Q: What does ML-r2SCAN+rVV10 give for monolayer PtSe2 on Zn(10-10)?
A: The rigid work of separation is 0.50 J m-2.

Q: What does ML-r2SCAN+rVV10 give for monolayer PtSe2 contacted by Ag(100)?
A: The rigid work of separation is 0.91 J m-2.

Task: estimate the ML-r2SCAN+rVV10 result for monolayer GeS on Cr(110).
Answer: rigid work of separation 4.61 J m-2

Task: estimate the ML-r2SCAN+rVV10 result for monolayer PtTe2 on HfSiS.
Answer: rigid work of separation 0.32 J m-2

Q: What does ML-r2SCAN+rVV10 give for monolayer SnS on AuAl2(111)?
A: The rigid work of separation is 1.16 J m-2.

Task: estimate the ML-r2SCAN+rVV10 result for monolayer HfS2 on Co(10-10).
Answer: rigid work of separation 1.44 J m-2

Task: estimate the ML-r2SCAN+rVV10 result for monolayer WSSe (Se side down) contacted by CoSi2(110).
Answer: rigid work of separation 0.45 J m-2

Q: What does ML-r2SCAN+rVV10 give for monolayer WSSe (S side down) contacted by Ir(100)?
A: The rigid work of separation is 1.65 J m-2.

Task: estimate the ML-r2SCAN+rVV10 result for monolayer SnSe on Au(100).
Answer: rigid work of separation 1.02 J m-2

Task: estimate the ML-r2SCAN+rVV10 result for monolayer antimonene on Bi(0001).
Answer: rigid work of separation 0.31 J m-2

Task: estimate the ML-r2SCAN+rVV10 result for monolayer WSSe (S side down) contacted by Ti2CCl2.
Answer: rigid work of separation 0.29 J m-2

Q: What does ML-r2SCAN+rVV10 give for monolayer InSe contacted by TaC(100)?
A: The rigid work of separation is 0.57 J m-2.

Task: estimate the ML-r2SCAN+rVV10 result for monolayer MoSi2N4 contacted by Td-MoTe2.
Answer: rigid work of separation 0.27 J m-2

Task: estimate the ML-r2SCAN+rVV10 result for monolayer PbI2 contacted by Co(0001).
Answer: rigid work of separation 0.59 J m-2

Task: estimate the ML-r2SCAN+rVV10 result for monolayer PtS2 contacted by Ca2N.
Answer: rigid work of separation 2.19 J m-2

Task: estimate the ML-r2SCAN+rVV10 result for monolayer α-In2Se3 (octahedral In down) contacted by Td-MoTe2.
Answer: rigid work of separation 0.27 J m-2